# ML estimates for known or invented materials

With ML-r2SCAN+rVV10, we obtain for the hexagonal Ti-V-Ga compound Ti3V2Ga3(10-10) surface [P63/mcm] a specific surface energy of 2.38 J/m2.

Calculations on O vacancy diffusion in monoclinic BaRh(PO4)2 [C2/m] (path: the easiest) with ML-r2SCAN on a learned potential's paths yield an activation energy for migration of 0.92 eV.